V2WAl in Ama2 was studied in ML-r²SCAN, where its Weiss temperature equals 86 K.